According to ML-HSE06, Ba2NiPuO6 (Fm-3m) has an estimated energy band gap of 2.46 eV. According to ML-r2SCAN, Ce2H4Te (R-3m) has a hole effective mass mh* of 8.4 m_0. According to ML-r2SCAN+rVV10, Sr2Sb (110) (I4/mmm) has an electron work function of 2.12 eV. At the ML-r2SCAN with HSE06 band edges level, a native O interstitial (O(i)) in Ti2MnO5 (F222) (growth conditions most conducive to defect formation) (remark: further charges may be stable) shows a defect formation enthalpy with the Fermi energy at midgap of 1.94 eV. At the ML-r2SCAN+rVV10 level, Pu3YNa4S8 (10-14) (R-3m) shows a surface energy σ of 0.66 J m⁻². At the ML-r2SCAN level, Ta2Sc10Zr6Dy (R-3m) shows a Drude plasma energy ħΩ_p of 2.17 eV. At the ML-r2SCAN+rVV10 with HSE06 band edges level, monolayer SnO on NbS2 (remark: this method failed a lab check) shows a Schottky barrier Φn of 3.25 eV. According to ML-r2SCAN, Co3Fe3MnSb13As (P-1) has a K0 of 93 GPa. According to ML-r2SCAN, Cu3In2Al2Sc3Ca (110) (P2/m) has a surface energy σ of 1.25 J m⁻². At the ML-HSE06 level, a vacant Ge site (Va(Ge)) in ZnAg2GeTe4 (I-4) (remark: further charges may be stable) shows an E(+1/0) - E_VBM of 0.28 eV. According to an ML model of the study of adsorption in HSE06 (starting from r2SCAN's structures), Co5Ni2 (001) (C2/m) has an adsorption energy E_ads of CO calculated with the HSE06 hybrid functional of -1.67 eV. At the ML-r2SCAN+rVV10 level, Zr2Pb3S7 (100) (Cmc2_1) shows an ionization potential (IP) of 5.46 eV. At the ML-r2SCAN level, a dilute Ba solute in Al (P63/mmc) shows a heat of solution ΔH_sol from the pure element of 2.82 eV. At the ML-r2SCAN+rVV10 with HSE06 band edges level, the calcite-type MgCO3 (10−14)–Re (0001) interface shows a Schottky barrier Φn of 2.61 eV. At the ML-r2SCAN+rVV10 level, glassy Si25As36C6H33 (at.%, ρ = 2.476 g/cm³) (remark: a learned potential made the glass) shows an E of 85 GPa. According to ML-r2SCAN, ordered Mg0.5Hg0.5SiN2 (I-4) (temperature: 300 K) has a kL (no isotope scattering) of 14.9 W/m-K.